{"compound": "orthorhombic W2C (101)/InSe (0001) [P-6m2] interface", "method": "ML-r²SCAN+rVV10", "shortest distance across [Å]": 2.54}
{"compound": "Ce3Mg", "space_group": "Pm-3m, cubic", "method": "ML-DFT-r2SCAN", "interband ε2 (0.75 eV)": 75}
{"compound": "Ti3PtC", "space_group": "C2/m", "method": "ML-DFT-r2SCAN", "reflectance (633 nm) [%]": 51.6}
{"compound": "HfNi4Pt8", "space_group": "I4/mmm, tetragonal", "method": "ML-DFT-r2SCAN", "highest plasma frequency [eV]": 3.94}
{"compound": "Ba3La2UCd3As15", "space_group": "P21/c, monoclinic", "method": "ML-r²SCAN+SOC", "conduction spin splitting coefficient α [eV Å]": 0.0000}
{"compound": "SbOF3", "space_group": "Cmcm, orthorhombic", "method": "ML-r²SCAN+rVV10", "predicted least direct gap slope with log volume [eV]": -1.32}
{"compound": "Sr3La4O9", "space_group": "R3, rhombohedral", "method": "ML-DFT-r2SCAN", "largest shear thickness coupling k2 [%]": 2.1}
{"compound": "La8P4S3", "space_group": "C2/m", "method": "ML-DFT-r2SCAN", "colour CIELAB (L*)": 51.6}
{"compound": "AgTa2F12", "space_group": "P-3c1, trigonal", "method": "ML-r²SCAN+rVV10 and HSE06", "strongest infrared line [cm-1]": 535}
{"compound": "TiMoCrMn", "space_group": "F-43m, cubic", "method": "ML-DFT-r2SCAN", "interband ε2 (0.75 eV)": 35.3}
{"compound": "BaAuGaAl2", "space_group": "I4mm, tetragonal", "method": "ML-DFT-r2SCAN", "mean sound speed [km/s]": 2.64}
{"compound": "Pb10H18CuN4O14P4", "space_group": "P-1, triclinic", "method": "ML-r²SCAN+rVV10", "hole density of states mass [m_e]": 6.6}